Neural-network predictions for materials that may not exist (not simulated directly)

crystal; symmetry; system; theory; result
LiBa2InTe3; P-3m1; at 300 K; ML-r2SCAN+rVV10; monoisotopic lattice thermal conductivity 1.35 W m-1 K-1
Hf1 O6 Te1 Zn1; P212121, No. 19; temperature: 300; ML-r2SCAN; r2SCAN-BTE orientationally averaged lattice thermal conductivity at 300 K in the isotopically pure limit 3.10 W m-1 K-1
Mn1 O4 Rh2; Fd-3m, No. 227; -; ML-r2SCAN; r2SCAN-BTE orientationally averaged lattice thermal conductivity at 300 K in the isotopically pure limit 47 W m-1 K-1
Al1 As3 Li4 Zn1; P-1, No. 2; at 300 K; ML-r2SCAN+rVV10; monoisotopic lattice thermal conductivity 2.09 W m-1 K-1
B2 Mo1 S4; P-6, No. 174; at 300 K; ML-r2SCAN; monoisotopic lattice thermal conductivity 91 W m-1 K-1
Al1 Ba2 Bi1 Se5; Pnma, No. 62; -; ML-r2SCAN; r2SCAN-BTE orientationally averaged lattice thermal conductivity at 300 K in the isotopically pure limit 0.88 W m-1 K-1
F6 Pd1 Sr1 Zn1; C2/c, No. 15; at 300 K; ML-r2SCAN; monoisotopic lattice thermal conductivity 2.15 W m-1 K-1
Rb2 Se1 Si1 Te2; C2/m, No. 12; temperature: 300; ML-r2SCAN+rVV10; r2SCAN-BTE orientationally averaged lattice thermal conductivity at 300 K in the isotopically pure limit 0.39 W m-1 K-1
Li2 O9 Sb2 W1; Cc, No. 9; temperature: 300; ML-r2SCAN; r2SCAN-BTE orientationally averaged lattice thermal conductivity at 300 K in the isotopically pure limit 5.8 W m-1 K-1
Cl1 Gd1 O4 W1; C2/m, No. 12; at 300 K; ML-r2SCAN+U+rVV10; monoisotopic lattice thermal conductivity 1.76 W m-1 K-1
ordered MnIn0.5Ga0.5O3; R3, No. 146; at 300 K; ML-r2SCAN+U; monoisotopic lattice thermal conductivity 7.9 W m-1 K-1
Ag2Cr2SiS6; C2/m; at 300 K; ML-r2SCAN; monoisotopic lattice thermal conductivity 6.5 W m-1 K-1